Mn [Fm-3m]; ML-PBEsol with spin–orbit coupling; bulk resistivity at room temperature 30.7 μΩ·cm
Ba3ZnGa [Cmcm]; ML-r²SCAN; bulk resistivity at room temperature 97 μΩ·cm
Ti₄CN₃ [Pm3̄m, No. 221]; ML-r²SCAN; bulk resistivity at room temperature 17.1 μΩ·cm
TiNb2C3 [I4/mmm]; ML-GGA-PBEsol; bulk resistivity at room temperature 19.2 μΩ·cm